Estimated by a model fitted to DFT

GaN, H interstitial paired with a P substitutional on Ga (H_i–P_Ga); ML-estimated HSE06; binding energy of the complex (neutral pair from neutral constituents, isolated defects minus complex) 2.23 eV
baddeleyite-type HfO2, W substitutional on Hf paired with a Mn substitutional on Hf (WHf–MnHf); ML-HSE06; binding energy of the complex (Mn_Hf⁻ + W_Hf²⁺ -> (Mn_Hf-W_Hf)⁺, isolated defects minus complex) 0.68 eV
theta-Al2O3 (C2/m), Cl interstitial paired with a Si substitutional on Al (Cl_i–Si_Al); surrogate HSE06; binding energy of the complex (Si_Al⁺ + Cl_i⁺ -> (Si_Al-Cl_i)²⁺, isolated defects minus complex) -0.4 eV
c-BN, La substitutional on B paired with a K substitutional on B (LaB–KB); estimated HSE06 (remark: shallow levels aren't counted); charge-state transition level (2-/-) referenced to the VBM 3.01 eV
HfSiO4 (I41/amd), Cu migration by the interstitial mechanism, zircon-type, charge 0; ML-r2SCAN; migration barrier 0.16 eV
AlN, interstitial N paired with the Fe interstitial (N_i–Fe_i); ML-HSE06; binding energy of the complex (E_F at midgap, isolated defects minus complex) 1.77 eV
Si, Ni interstitial paired with the Cr interstitial (Ni_i–Cr_i); ML-estimated HSE06; binding energy of the complex (E_F at the VBM, isolated defects minus complex) 0.22 eV
C (Fd-3m), Fe on C's site next to interstitial H; surrogate HSE06 (remark: shallow levels aren't counted); charge-state transition level (0/+) referenced to the VBM 1.99 eV